At the ML-r2SCAN+rVV10 level, N<sub>2</sub>Ra<sub>4</sub>S<sub>2</sub>Se (space group C2/m, no. 12) shows a VB1–VB2 splitting of 0.458 eV.